{"formula": "lanthanum tantalum palladium germanide (La2TaPd4Ge3)", "sg": "P-4m2, No. 115", "xc": "ML-r2SCAN meta-GGA", "predicted bandgap [eV]": 0.00}
{"formula": "orthorhombic WO3", "sg": "Pbcn, No. 60", "case": "F atom occupying an O lattice site (FO)", "xc": "ML-r²SCAN with HSE06 band edges", "remark": "further charges may be stable", "(+/0) charge transition level above the VBM [eV]": 2.86}
{"formula": "Cr in W at 700 K", "xc": "ML-r2SCAN meta-GGA", "Gibbs free energy of grain boundary segregation [eV]": -0.60}
{"formula": "largely disordered Y electrode on amorphous Al2O3", "xc": "ML-r2SCAN meta-GGA", "remark": "a learned potential made the glass", "work of separation W_sep without relaxation [J m⁻²]": 4.57}
{"formula": "Pt(111)/orthorhombic perovskite-structured NaTaO3(001) interface", "xc": "ML-r²SCAN+rVV10", "remark": "this method failed a lab check", "reversible work per unit area to separate the interface into two free surfaces [J m⁻²]": 0.97}
{"formula": "SbCo2O6(0001) surface", "sg": "R-3m, No. 166", "xc": "an ML model of the study of adsorption in HSE06+D4 (starting from r²SCAN's structures)", "chlorine adsorption energy E_ads at the HSE06-D4 level [eV]": 0.81}
{"formula": "rhombohedral PtCoO2(0001) deposited on tetragonal CdZnTe2(112) [zincblende (110)]", "xc": "ML-r²SCAN+rVV10 with HSE06 band edges", "remark": "this method failed a lab check", "n-type Schottky barrier height [eV]": 0.47}
{"formula": "La9Mg6Sb20Au10", "sg": "Cm, No. 8", "xc": "ML-r2SCAN meta-GGA", "E_form [eV/atom]": -0.82}
{"formula": "Hf4GeC2", "sg": "Cmcm, No. 63", "case": "neutral vacant C site (VC), C-rich chemical potentials", "xc": "ML-r2SCAN meta-GGA", "formation energy [eV]": 2.89}
{"formula": "cadmium beryllium sulfide (CdBeS2)", "sg": "Pmc21, No. 26", "case": "Be vacancy migration, ion charge: 2, path: the easiest", "xc": "ML-HSE06 on a learned potential's paths", "migration energy ΔE_m [eV]": 1.37}
{"formula": "ScCH(11-20) surface", "sg": "R-3c, No. 167", "xc": "ML-r2SCAN meta-GGA", "surface energy per unit area [J m⁻²]": 1.43}
{"formula": "ZrMo2 intermetallic", "sg": "Fd-3m, No. 227", "case": "(331) facet", "xc": "ML-r2SCAN meta-GGA", "E_vac − E_F [eV]": 3.68}